* Zn4Hf3TiO12 (Pm): ML-r2SCANh static permittivity 26.5
* Pt(100) on an Y2Ge2O7(001) substrate: ML-r2SCAN+rVV10 with HSE06 band edges (remark: this method failed a lab check) electron barrier 2.11 eV
* Sr2Ta3GaPN3 (P2_1/m): ML-DFT-HSE06 predicted band gap 0.00 eV
* BeSnSb2 (I-42d), interchange of one Be atom and one Sn atom, charge: 0: ML-DFT-r2SCAN energy to exchange two nearby atoms 0.91 eV